Estimates for ideal, clean interfaces

ML-r2SCAN+rVV10 predicts that orthorhombic Cu2GeTe3(121) on a tetragonal SnO2(101) substrate (remark: this method failed a lab check: work of separation) has an ideal work of separation (W_sep) of 1.1 J/m².
ML-r2SCAN+rVV10 gives tetragonal Mn2Au(110) on a tetragonal Mo3B2(110) substrate an ideal work of separation (W_sep) of 3.93 J/m².
ML-r2SCAN+rVV10 predicts that cubic Cs2PtCl6(110) on a tetragonal AlInAs2(112) [zincblende (110)] substrate has an ideal work of separation (W_sep) of 0.26 J/m².
ML-r2SCAN+rVV10 gives L12 Ni3Si(100) on a GdFeO3-type SrRuO3(010) substrate an ideal work of separation (W_sep) of 3.63 J/m².
ML-r2SCAN+rVV10 predicts that cubic Cu3Au(110) on a rhombohedral B(01-12) substrate (remark: this method failed a lab check: work of separation) has an ideal work of separation (W_sep) of 3.25 J/m².
ML-r2SCAN+rVV10 predicts that R-3 CrGeTe3(0001) on Fm-3m PbF2(111) has an ideal work of separation (W_sep) of 0.31 J/m².
ML-r2SCAN+rVV10 predicts that hexagonal C(0001) on a hexagonal Mg(0001) substrate has an ideal work of separation (W_sep) of 0.2 J/m².
ML-r2SCAN+rVV10 gives TiAl3-type NbGa3(101) on a tetragonal CoSn2(101) substrate an ideal work of separation (W_sep) of 2.07 J/m².
ML-r2SCAN+rVV10 gives tetragonal Cu2ZnSiTe4(110) on an orthorhombic LaYO3(001) substrate an ideal work of separation (W_sep) of 0.91 J/m².
ML-r2SCAN+rVV10 gives TaN(10-11) (P-6m2) on an orthorhombic CsCuO(110) substrate (remark: this method failed a lab check: work of separation) an ideal work of separation (W_sep) of 0.46 J/m².
ML-r2SCAN+rVV10 gives B2 TbZn(110) on a cubic Mo3Ge(100) substrate an ideal work of separation (W_sep) of 3.37 J/m².
ML-r2SCAN+rVV10 predicts that tetragonal ZnGa2Te4(100) on a cubic SrS(100) substrate has an ideal work of separation (W_sep) of 0.32 J/m².
ML-r2SCAN+rVV10 predicts that Co2Si-type Ni2Si(101) with a Cu(001) overlayer (remark: this method has passed no lab check, and failed one on pairs that react) has a separation work of 3.42 J/m².
ML-r2SCAN+rVV10 predicts that face-centered cubic Th(100) on a hexagonal AuSn(10-10) substrate has an ideal work of separation (W_sep) of 2.75 J/m².
ML-r2SCAN+rVV10 gives α-MoB-type WB(112) with a Ce(111) overlayer (remark: this method has passed no lab check, and failed one on pairs that react) a separation work of 3.49 J/m².
ML-r2SCAN+rVV10 predicts that tetragonal Sr2Nb5O9(001) on a Mn5Si3-type Y5Si3(10-10) substrate has an ideal work of separation (W_sep) of 2.24 J/m².